| formula | symmetry | theory | high-frequency dielectric constant ε∞ (r2SCAN) |
|---|---|---|---|
| BeGaSiP3 | P31 | ML-DFT (r2SCAN) | 9.1 |